Compound & Functional & Ec(ZnWO4) - Ec(Ba2HfS4) [eV] \\
\hline
monoclinic ZnWO4(010)/tetragonal Ba2HfS4(001) stack & ML-r2SCAN+rVV10 with HSE06 band edges & 0.73 \\